Estimates, from a fitted model

ML-estimated electronic dielectric constant:
Cr13O34 4.6
NdSeClS3 5.4
ZnMnF6 2.7
Cu1.83Mg0.89Nb1.11O6.39 5.3
Ba5Pt2S9 (space group P321) 5.8
RbZn2Ni2F9 2.1
LiPGeO5 2.9
Fe4TeP12 19
Mg3InAs2P 9
Ta2Pb3O11 5.3
FeO9Pb3Ta2 5.9
BaLi2Se2 (space group I4_1/amd, No. 141) 4.8
AgIn0.97Sc0.03S2 6.0
FeCuNiS3 14
In0.21Ga0.79N 5.3
PbSiC2 (space group I-42d, No. 122) 9
ZnSnTe3Cu2S 11
CaY2O4 3.8
Ba2YAlS5 4.9
Na2Li4GdN3 5.0
RbAlSe2 3.9
Cr2H2O6Sn 4.2
Sr2CoS3 5.2
Cs2AlNaSb2 (space group Ibam, No. 72) 7.0
SnAs2Se6 10
cesium ozonide 2.5
GaGeCl7 2.9
AlGaS3 4.9
tin tetrachloride 2.9
Na7Sb4Nb (space group Pmn2_1, No. 31) 7.5
RbSnF5 2.0